{"compound": "ZrCr4Ge2", "space_group": "P4_2/mnm", "method": "ML-DFT-r2SCAN", "average interband ε₂ between 800 and 2500 nm": 34}
{"compound": "In8Ga8AgPd7", "space_group": "Fmmm", "method": "ML-DFT-r2SCAN", "average interband ε₂ between 800 and 2500 nm": 51}
{"compound": "Zr2ZnGa7", "space_group": "P-4m2", "method": "ML-DFT-r2SCAN", "average interband ε₂ between 800 and 2500 nm": 44}
{"compound": "Co2TaS3", "space_group": "P2_1/m", "method": "ML-r2SCAN+rVV10", "average interband ε₂ between 800 and 2500 nm": 7}
{"compound": "LiTcSn4", "space_group": "I4/mcm", "method": "ML-DFT-r2SCAN", "average interband ε₂ between 800 and 2500 nm": 24}
{"compound": "CoFeNiGe2", "space_group": "I-4m2", "method": "ML-DFT-r2SCAN", "average interband ε₂ between 800 and 2500 nm": 32}
{"compound": "SrRhSb", "space_group": "Pnma", "method": "ML-DFT-r2SCAN", "average interband ε₂ between 800 and 2500 nm": 26}
{"compound": "ScTa2GeS", "space_group": "C2/m", "method": "ML-DFT-r2SCAN", "average interband ε₂ between 800 and 2500 nm": 28}
{"compound": "Al3Cr6Mo2Os2C5", "space_group": "R-3m", "method": "ML-DFT-r2SCAN", "average interband ε₂ between 800 and 2500 nm": 40}
{"compound": "RhMn2Al3", "space_group": "P4/mmm", "method": "ML-DFT-r2SCAN", "average interband ε₂ between 800 and 2500 nm": 36}
{"compound": "Cu3GeH", "space_group": "Cm", "method": "ML-r2SCAN+rVV10", "average interband ε₂ between 800 and 2500 nm": 34}
{"compound": "TmRu4P4", "space_group": "I41/acd", "method": "ML-DFT-r2SCAN", "average interband ε₂ between 800 and 2500 nm": 24}
{"compound": "Pd2RhGa3", "space_group": "P4/mmm", "method": "ML-DFT-r2SCAN", "average interband ε₂ between 800 and 2500 nm": 24}
{"compound": "Sr2PtZn3", "space_group": "Pmm2", "method": "ML-DFT-r2SCAN", "average interband ε₂ between 800 and 2500 nm": 25}
{"compound": "Ba4RhSe", "space_group": "C2/m", "method": "ML-r2SCAN+rVV10", "average interband ε₂ between 800 and 2500 nm": 12}
{"compound": "Co6Ni3Ge4Sb2", "space_group": "P4_2/mmc", "method": "ML-DFT-r2SCAN", "average interband ε₂ between 800 and 2500 nm": 35}